Predictions of a model fitted to DFT for possibly hypothetical materials (not calculations)

Fe2GeO4F2 [Pnma], O on F's site | ML-r2SCAN with HSE06 band edges (remark: further charges may be stable) | acceptor ionization energy (−/0): 1.83 eV
Mo$_6$S$_8$Zr [No. 148], nitrogen substitutional on sulfur (NS) | ML-DFT-HSE06 (remark: further charges may be stable) | acceptor ionization energy (−/0): 0.14 eV
BeCN$_2$ [No. 122], aluminum substitutional on beryllium (AlBe) | ML-r2SCAN with HSE06 band edges (remark: further charges may be stable) | acceptor ionization energy (−/0): 4.20 eV
Ca2CuO2Br [R-3m], Fe on Cu's site | ML-DFT-HSE06 (remark: further charges may be stable) | acceptor ionization energy (−/0): 3.84 eV
Cd$_2$Mg$_2$SeTe$_3$ [No. 60], selenium-on-cadmium antisite defect (SeCd) | ML-DFT-HSE06 (remark: further charges may be stable) | acceptor ionization energy (−/0): 1.58 eV
zircon-type hafnium(IV) silicate, indium substitutional on silicon (InSi) | ML-DD-RSH-CAM (remark: further charges may be stable) | acceptor ionization energy (−/0): 2.06 eV
KRu₁₁O₄₄(IO₃) [P1], Dy at the Ru position | ML-r2SCAN with HSE06 band edges (remark: further charges may be stable; 4f levels left out) | acceptor ionization energy (−/0): 1.51 eV
RbAs2 [C2/m], As vacancy | ML-r2SCAN+rVV10 with HSE06 band edges (remark: further charges may be stable) | acceptor ionization energy (−/0): 0.46 eV
SrAl2Te4 [P4/nbm], Al on Te's site | ML-DD-RSH-CAM (remark: further charges may be stable) | acceptor ionization energy (−/0): 1.94 eV
Na$_6$NbS$_8$Ta [No. 215], sodium self-interstitial (Na$_{i}$) | ML-DFT-HSE06 (remark: further charges may be stable) | acceptor ionization energy (−/0): 3.53 eV
GeO$_6$Te$_2$ [No. 14], nitrogen substitutional on oxygen (NO) | ML-r2SCAN with HSE06 band edges (remark: further charges may be stable) | acceptor ionization energy (−/0): 2.20 eV
Ba2Sc2(B2O5)(BO3)2 [C2/c], B vacancy | ML-r2SCAN with HSE06 band edges (remark: further charges may be stable) | acceptor ionization energy (−/0): 2.12 eV